Estimates for ideal, clean interfaces

Compound; Theory; Remark; Work of separation [J/m²]
hafnium oxide (100) (polar orthorhombic hafnia structure)/beryllium (0001) interface; ML-r²SCAN+rVV10; this method failed a lab check: a work of adhesion's change between two substrates; 1.17
Pm-3m FeNi3(111) on Cmcm TiSi2(010); ML-r²SCAN+rVV10; -; 4.37
cubic VIr₃ (111) grown on hexagonal Ta₅N₆ (0001); ML-r²SCAN+rVV10; -; 3.64
orthorhombic Y₃Ge₅ (011) grown on cubic ZrIr₃ (100); ML-r²SCAN+rVV10; -; 4.59
cubic silver (111) grown on hexagonal tungsten diselenide (0001); ML-r²SCAN+rVV10; this method failed a lab check: work of separation; 0.7
orthorhombic SrNbO₃ (101) grown on cubic TiRe (100); ML-r²SCAN+rVV10; -; 3.18
P21/m Nb2Se3(10-1) on P63/m Nb3Se4(10-10); ML-r²SCAN+rVV10; -; 1.57
tetragonal BaAu₂O₄ (101) grown on monoclinic lutetium pyrosilicate (110); ML-r²SCAN+rVV10; -; 1.21
Pm-3m ScF3(110) on F-43m ThNiSn(110); ML-r²SCAN+rVV10; -; 1.05
monoclinic hafnium triselenide (001) grown on rhombohedral Sr₃P₂O₈ (0001); ML-r²SCAN+rVV10; -; 0.27
SrVO₃ (110) (cubic perovskite type)/potassium (110) interface; ML-r²SCAN+rVV10; this method has passed no lab check, and failed one on pairs that react; 0.83
orthorhombic Cu₃Al (021) grown on rhombohedral KSmS₂ (0001); ML-r²SCAN+rVV10; this method failed a lab check: work of separation; 0.36
orthorhombic dicobalt silicide (001) grown on trigonal aluminum phosphate (101̄0); ML-r²SCAN+rVV10; this method failed a lab check: work of separation; 0.87
cubic FeCo (110) grown on cubic NdMg₂ (110); ML-r²SCAN+rVV10; -; 2.91
titanium disilicide (010) [Cmcm] grown on tantalum nitride (101̄0) [P6̄2m]; ML-r²SCAN+rVV10; -; 3.68
cuprous oxide (111) (cuprite type)/bismuth (0001) interface; ML-r²SCAN+rVV10; this method failed a lab check: a work of adhesion's change between two substrates; 0.84
lead tungstate (101) (scheelite type)/Pt₃Sn (111) interface; ML-r²SCAN+rVV10; this method failed a lab check: a work of adhesion's change between two substrates; 0.75
cubic lutetium monosulfide (100) grown on tetragonal NbIr (100); ML-r²SCAN+rVV10; -; 3.2
cubic RuGe (100) grown on tetragonal Ag₂BaGeS₄ (001); ML-r²SCAN+rVV10; -; 1.34
hexagonal beryllium oxide (0001)A grown on hexagonal barium nickelate (101̄0); ML-r²SCAN+rVV10; -; 1.09
R-3m RbNdS2(10-11) on F-43m GaN(110); ML-r²SCAN+rVV10; -; 0.53
cubic platinum (111) grown on cubic lanthanum dihydride (111); ML-r²SCAN+rVV10; -; 3.66
tetragonal indium (101) grown on tetragonal Ba₂ZrS₄ (110); ML-r²SCAN+rVV10; this method failed a lab check: work of separation; 0.52
R-3 SbI3(0001) on R-3m RbNdS2(0001); ML-r²SCAN+rVV10; -; 0.28
tetragonal NbGa₃ (101) grown on orthorhombic Cu₂MgSiS₄ (010); ML-r²SCAN+rVV10; this method failed a lab check: work of separation; 1.06
cubic TiW (111) [bcc (111)] grown on cubic tantalum (110); ML-r²SCAN+rVV10; -; 4.67
tetragonal zinc tin arsenide (110) grown on cubic gallium antimonide (110); ML-r²SCAN+rVV10; -; 1.46
cubic gold (111) grown on cubic rubidium fluoride (100); ML-r²SCAN+rVV10; this method failed a lab check: work of separation; 0.37
P63/mmc Dy(10-11) on Pm-3n Nb3Sn(111); ML-r²SCAN+rVV10; -; 2.91
cubic iron (100) grown on cubic dititanium carbide (100); ML-r²SCAN+rVV10; -; 3.59
monoclinic niobium pentoxide (111) grown on rhombohedral RbTbSe₂ (101̄4); ML-r²SCAN+rVV10; -; 0.7
Pm-3m YB6(110) on I4/mmm In(110); ML-r²SCAN+rVV10; -; 1.5